Machine-learning estimates, not calculations

{"compound": "Fm-3m InTe(100) on P63/mmc V2AlC(10-10)", "method": "ML-r²SCAN+rVV10", "work of separation [J/m²]": 1.09}